Surrogate-model predictions

With ML-HSE06, we obtain for Ga on C's site next to P on Si's site in 4H-SiC a binding energy associated with Ga_C(-1) + P_Si(+1) → Ga_C–P_Si(0) of 1.26 eV. With surrogate HSE06, we obtain for an extra Ni atom between lattice sites immediately neighbouring substitutional Be on the Hf site in ferroelectric orthorhombic HfO2 a binding energy (positive if they attract) (Be_Hf(-2) + Ni_i(+2) → Be_Hf–Ni_i(0)) of 2.37 eV.